{"compound": "SbS2", "space_group": "C2/m", "method": "ML-r2SCAN + spin-orbit coupling", "valence spin splitting [meV]": 0.00}